Crystal	Functional	Remark	Formation energy [eV/atom]
amorphous 31.2SiO2·31.2SnO2·30.1ZnO·7.5Ga2O3	ML-r2SCAN+rVV10	a learned potential made the glass	-2.11
amorphous Si0.86Ca0.14O0.709N0.768	ML-r2SCAN+rVV10	a learned potential made the glass	-1.97
amorphous Ni73Co3P24	ML-r2SCAN meta-GGA	a learned potential made the glass	-0.32
amorphous Zr25C58H17 (ρ = 2.221 g/cm³)	ML-r2SCAN+rVV10	a learned potential made the glass	-0.13
amorphous Ta75Sb10Se15	ML-r2SCAN+rVV10	a learned potential made the glass	-0.10
amorphous Ge12Te17Se71	ML-r2SCAN+rVV10	a learned potential made the glass	-0.01
amorphous Ge41Sb18P41	ML-r2SCAN+rVV10	a learned potential made the glass	0.12
amorphous Co62Ta11Cr8P19	ML-r2SCAN meta-GGA	a learned potential made the glass	-0.15
amorphous 91.8HfO2·3.1Al2O3·5.2ZrO2	ML-r2SCAN+rVV10	a learned potential made the glass	-3.70
amorphous 85.2Nb2O5·14.8TiO2	ML-r2SCAN+rVV10	a learned potential made the glass	-2.87
amorphous Ga14Sb5Te24S57	ML-r2SCAN+rVV10	a learned potential made the glass	-0.20
amorphous Ag57Si43	ML-r2SCAN+rVV10	a learned potential made the glass	0.31
amorphous Zn62Ge33In5 oxide	ML-r2SCAN+rVV10	a learned potential made the glass	-1.66
amorphous Fe57H43 at 2.522 g/cm³	ML-r2SCAN+rVV10	a learned potential made the glass	0.27
amorphous Al27As25Te33Se15	ML-r2SCAN+rVV10	a learned potential made the glass	-0.32
amorphous In76Hf16Ni8 oxide	ML-r2SCAN+rVV10	a learned potential made the glass	-2.13